Compound & Functional & Remark & Work of separation [J/m^2] \\
\hline
film of SrN$_2$O$_6$(111) on LiF(100), lattice match 2 & ML-r²SCAN+rVV10 & this method failed a lab check & 0.21 \\
film of V$_2$B$_3$(010) on Sr$_3$Sn$_2$O$_7$(100) & ML-r²SCAN+rVV10 & this method failed a lab check & 1.54 \\
film of MnTiO$_3$(0001) on rhombohedral Ga$_2$O$_3$(0001), lattice match 2 & ML-r²SCAN+rVV10 & this method failed a lab check & 2.43 \\
film of Sr(0001) on CsH(100) & ML-r²SCAN+rVV10 & this method failed a lab check & 0.28 \\
film of trigonal Si$_3$N$_4$(10$\bar{1}$0) on ZrTe$_3$(001) & ML-r²SCAN+rVV10 & this method failed a lab check & 0.60 \\
film of cubic CdS(110) on Ba$_2$ZrO$_4$(001) & ML-r²SCAN+rVV10 & this method failed a lab check & 0.68 \\
Pbcn W2C(010) on Fm-3m ThP(100) & ML-r²SCAN+rVV10 & this method failed a lab check & 3.20 \\
film of Ba$_3$In$_2$O$_6$(001) on CaZrO$_3$(100) & ML-r²SCAN+rVV10 & this method failed a lab check & 1.20 \\
film of RuS$_2$(100) on BaSiO$_3$(001) & ML-r²SCAN+rVV10 & this method failed a lab check & 0.60 \\
film of ZrRh$_3$(110) on MgB$_7$(011), lattice match 3 & ML-r²SCAN+rVV10 & this method failed a lab check & 4.12 \\
film of Ni$_3$Sn$_4$(001) on AlInN$_2$(110) [wurtzite (10-10)] & ML-r²SCAN+rVV10 & this method failed a lab check & 1.92 \\
P63/mmc Ti2AlC(0001) on Fm-3m BaSe(100) & ML-r²SCAN+rVV10 & this method failed a lab check & 1.31 \\
film of LiAlSi(110) on NaPb(01$\bar{1}$2) (R$\bar{3}$m) & ML-r²SCAN+rVV10 & this method failed a lab check & 0.90 \\
film of Zn$_2$SnO$_4$(010) [spinel (110)] on Ca$_2$ZnN$_2$(001) & ML-r²SCAN+rVV10 & this method failed a lab check & 2.00 \\
film of NdOCl(001) on P(010) & ML-r²SCAN+rVV10 & this method failed a lab check & 0.27 \\
film of K$_2$Se(111) on PbBr$_2$(101) & ML-r²SCAN+rVV10 & this method failed a lab check & 0.34 \\
Pm-3n Nb3Sn(110) on P31c Si3N4(10-10) & ML-r²SCAN+rVV10 & this method failed a lab check & 3.98 \\
film of Tb(0001) on Ag$_2$BaGeS$_4$(110) & ML-r²SCAN+rVV10 & this method failed a lab check & 2.40 \\
film of Pt$_3$Si(10$\bar{1}$) on TaNi$_3$(100), lattice match 2 & ML-r²SCAN+rVV10 & this method failed a lab check & 4.31 \\
I4/mmm Ca2ZnN2(001) on Fm-3m Xe(100), fit 3 & ML-r²SCAN+rVV10 & this method failed a lab check & 0.16 \\
film of monoclinic MoO$_2$(10$\bar{1}$) on AlN(0001)B, lattice match 2 & ML-r²SCAN+rVV10 & this method failed a lab check & 2.73 \\
film of InGaAs$_2$(100) [zincblende (110)] on antiferroelectric orthorhombic PbHfO$_3$(001) & ML-r²SCAN+rVV10 & this method failed a lab check & 0.84 \\
C2/m CuAl(001) on Fm-3m SnF3(110), fit 3 & ML-r²SCAN+rVV10 & this method failed a lab check & 1.10 \\
film of ZrOS(110) on PdSe$_2$(001) & ML-r²SCAN+rVV10 & this method failed a lab check & 0.44 \\
film of GaP(110) on Bi$_2$Se$_3$(0001) & ML-r²SCAN+rVV10 & this method failed a lab check & 0.24 \\
film of AlN(10$\bar{1}$0) on Cu$_2$ZnSnS$_4$(001), lattice match 2 & ML-r²SCAN+rVV10 & this method failed a lab check & 1.65 \\
Fd-3m C(111) on F-43m AlAs(110) & ML-r²SCAN+rVV10 & this method failed a lab check & 3.21 \\
film of B$_6$P(0001) on Ta$_2$C(0001) & ML-r²SCAN+rVV10 & this method failed a lab check & 5.67 \\
Pnma Sb2Se3(101) on Imma SiB3(010) & ML-r²SCAN+rVV10 & this method failed a lab check & 1.74 \\
Cmce Ga(001) on P63/mmc BaNiO3(11-20) & ML-r²SCAN+rVV10 & this method failed a lab check & 1.66 \\
film of Cd(0001) on NbAs(001) & ML-r²SCAN+rVV10 & this method failed a lab check & 2.77 \\
film of Gd$_2$Sn$_2$O$_7$(110) on hexagonal MoTe$_2$(0001) & ML-r²SCAN+rVV10 & this method failed a lab check & 0.32 \\